ML-r2SCAN with HSE06 band edges predicts that MoNi3 on InAs(110) (remark: this method failed a lab check) has an electron injection barrier of -0.50 eV.